Values estimated by a neural network for real and hypothetical materials (not first-principles results)

Calculations on Bi₃GaGe₄O₁₄ (R-3m, rhombohedral) with ML-r2SCAN+U yield a bulk modulus of 205 GPa.

Calculations on amorphous Ge27Se36Te37 with ML-r²SCAN (remark: a learned potential made the glass) yield a static dielectric constant of 14.6.

With ML-r2SCAN+rVV10 with HSE06 band edges, we obtain for Teᵢ in magnesium cadmium telluride (Mg₂CdTe₃) (Cmc2₁, orthorhombic) (at the defect's most favorable μ limit) (remark: further charges may be stable) a formation energy with Fermi level in mid gap of 1.60 eV.

Calculations on a neutral As vacancy in As9P3Au4 (P43212) (As-rich) with ML-r²SCAN yield a formation energy of 1.24 eV.

Calculations on a (010)-oriented C₇H₈O₉PbS surface (P-1, triclinic) with ML-r2SCAN+rVV10 yield an ionization potential of 6.22 eV.

Calculations on melt-quenched amorphous Si₂₇.₈Sr₈.₃O₆₃.₉ with ML-r²SCAN (remark: a learned potential made the glass) yield an estimated gap with tail states of 4.33 eV.

Calculations on a (001)-oriented Nb₄AsP₃O₁₆ surface (P2₁, monoclinic) (from the bulk band edges) with ML-r²SCAN yield an ionization potential of 7.62 eV.

Calculations on Sb₂Ge₃Se₉ (P6₃/m, hexagonal) (temperature: 300 K) with ML-r²SCAN yield an isotopically pure lattice thermal conductivity of 0.70 W/(m K).

Calculations on cesium platinum selenide (Cs₄PtSe₄) (Pnma, orthorhombic) with ML-r2SCAN+rVV10 yield a static dielectric constant of 9.3.

Calculations on amorphous Ni67Ta24Co9 oxide with ML-r2SCAN+rVV10 (remark: a learned potential made the glass) yield a formation energy of -2.12 eV/atom.

With ML-r²SCAN, we obtain for V_P⁰ in cerium nickel phosphide (Ce₂Ni₁₂P₇) (P-6, hexagonal) (P-rich growth conditions) a formation energy of 2.00 eV.

Calculations on cerium zirconium nitride (CeZr₂N₄) (Pmmm, orthorhombic) with ML-r²SCAN yield a hole mass of 0.84 m_e.

With ML-r²SCAN, we obtain for manganese platinum iridium oxide (MnPtIrO₆) (P-31c, trigonal) a bulk modulus of 140 GPa.

Calculations on a two-layer La₂GeI₂ slab with ML-r2SCAN+rVV10 (remark: this method failed a lab check) yield a work of separation of 0.197 J/m².

With ML-r²SCAN, we obtain for a (001)-oriented Mg₄Hf₅SiO₁₆ surface (Cm, monoclinic) a surface energy of 1.10 J/m2.

With ML-r²SCAN, we obtain for a-NiMo (atomic ratio Ni:Mo = 72:28) (remark: a learned potential made the glass; the modulus is about 15% above a fully relaxed glass's) a Young's modulus of 149 GPa.

With ML-r²SCAN, we obtain for bismuth zirconium niobium oxide (BiZrNbO₆) (P-31c, trigonal) a formation energy of -2.70 eV/atom.

Calculations on the In₀.₅Ga₀.₅As₀.₉₃₇₅Sb₀.₀₆₂₅–In₀.₆₈₇₅Al₀.₁₈₇₅Ga₀.₁₂₅As₀.₅P₀.₅ heterointerface (substrate: InAs(001)) with ML-HSE06 + spin-orbit coupling (remark: this method failed a lab check) yield an electron barrier from the first layer into the second of 0.39 eV.

With ML-r2SCAN with HSE06 band edges, we obtain for Hf₅Si₃ on top of Si(001), with Sb segregation (remark: this method failed a lab check) an electron barrier of 0.29 eV.

Calculations on W_Ta in lithium tantalum niobium oxide (Li₄TaNb₃O₁₂) (R3, rhombohedral) (at the defect's most favorable μ limit) with ML-r2SCAN with HSE06 band edges (remark: further charges may be stable) yield a formation energy with Fermi level in mid gap of -1.06 eV.

With ML-PBE0, we obtain for Co on Hf's site in HfO2 (Pca21) (remark: further charges may be stable) a transition level above valence band (0/-1) of 1.19 eV.

Calculations on SrCa2Pb4S7 (C2/m) with ML-HSE06 yield an estimated band gap of 2.29 eV.

Calculations on crystalline AgNi on a-Al₂O₃ with ML-r²SCAN (remark: a learned potential made the glass) yield a unrelaxed work of separation of 0.86 J/m².

Calculations on Si0.09375Ge0.90625/In0.5625Ga0.4375As on GaAs(001) with ML-HSE06 + spin-orbit coupling (remark: this method failed a lab check) yield a hole barrier from the first layer into the second of 0.29 eV.